Machine-learning estimates, not calculations

| Crystal | Method | Remark | Interface separation energy [J/m^2] |
|---|---|---|---|
| ScNi2(100) deposited on InTe(100) | ML-estimated r2SCAN+rVV10 | - | 2.05 |
| Zr5Te6(10-11) deposited on FeSe2(101) | ML-estimated r2SCAN+rVV10 | this method failed a lab check: work of separation | 0.77 |